Values estimated by a neural network for materials that may not exist (not first-principles results).

* LaSi2P6 (space group Cmc2_1, no. 36): ML-HSE06 estimated band gap 1.38 eV